| crystal | space group | theory | result |
|---|---|---|---|
| (11$\bar{1}$) Cs$_3$NpO$_2$Br$_4$ surface | C2/c, monoclinic | ML-r2SCAN+rVV10 | offset of occupied surface levels above the VB edge 0.175 eV |
| CaMn$_2$Co$_5$ | Cmcm, orthorhombic | ML-r2SCAN | v$_l$ 5.03 km s⁻¹ |